Task: estimate the ML-r²SCAN result for monoclinic ZrGa$_{12}$Cu$_9$Au$_3$ (Pm).
Answer: spin polarisation of current 8 %